1. Sc₄Mg₃Co in P4/mmm: ML-r²SCAN C44 55.1 GPa